The ML-estimated Debye temperature of NiMo3 is roughly 440 kelvin.

The ML-estimated elastic constant C12 of MgP2 is generally given as 34.3 gigapascals.

Rh2Zr is associated with an ML-estimated Debye temperature of 280 K.

Caption: Cs4Sn23 unit cell. ML-estimated polycrystalline shear modulus: 15.6 GPa.

The ML-estimated thermal conductivity κ of C2/m Rb4Ge4Mo3O17 is on the order of 0.70 W/(m K).

Answer: the room-temperature ML-estimated band gap of Li0.9K0.1SbTe3 is 0.50 eV.

Here, Al3FH4O2Pb has an ML-estimated volume per atom of 12.2 Å³.

Panel (b): LiCSN, room-temperature ML-estimated highest phonon frequency 256 meV.